Rough figures, taken from calculations and perturbed at random

* baddeleyite (ZrO2), Al on Zr's site: approximate HSE06 charge transition level (0/-1) below the conduction band minimum 3.85 eV
* Hf0.5Zr0.5O2 in hafnia's polar orthorhombic form, with Hf and Zr in alternate (001) planes, nearest-neighbour pair of one Al atom in place of a host Hf atom and C substituting for O: approximate HSE06 (remark: the host may rearrange around Al_Hf–C_O(+5); Al_Hf–C_O(+5) may not be converged) transition level below conduction band (+5/+3) 3.17 eV
* diamond-cubic Ge in Fd-3m, first-neighbour pair formed by C occupying one Ge site and C on the Ge sublattice: approximate HSE06 charge transition level (-2/-3) below the conduction band minimum 0.21 eV
* MgO in Fm-3m, complex of a missing Mg atom and a vacant Mg site: approximate HSE06 (remark: the host may rearrange around v_Mg–v_Mg(+1); a lower state of v_Mg–v_Mg(+1) may be missing; v_Mg–v_Mg(0) can rearrange into a lower defect; the host may rearrange around v_Mg–v_Mg(0)) charge transition level (+1/0) below the conduction band minimum 5.8 eV
* 4H-SiC in P63mc, complex of substitutional Be on the Si sublattice and an O_i interstitial: approximate HSE06 (remark: Be_Si–O_i can rearrange into a lower defect) transition level below conduction band (0/-1) 1.52 eV
* zircon, ZrSiO4, N on O's site next to a vacancy of O: approximate HSE06 (remark: N_O–v_O(+1) has rearranged away from the named sites) CBM-referenced depth of ε(+1/-1) 2.51 eV
* wurtzite ZnO, F_O-H_i pair: approximate HSE06 (remark: F_O–H_i(+2) is lower with its parts further apart) +2/0 thermodynamic level below the CBM 0.27 eV
* h-BN in P63/mmc, 1NN complex of C at a site normally held by B with substitutional C on the B site: approximate HSE06 0/-1 thermodynamic level below the CBM 0.53 eV
* bulk 2H-WS2, vacancy of W next to interstitial H: approximate HSE06 transition level below conduction band (0/-1) 1.04 eV
* sapphire (Al2O3), Ga substituting for Al and C on the O sublattice on neighbouring sites: approximate HSE06 (remark: C_O–Ga_Al(+6) may not be converged; C_O–Ga_Al(+4) may not be converged) charge transition level (+6/+4) below the conduction band minimum 7.31 eV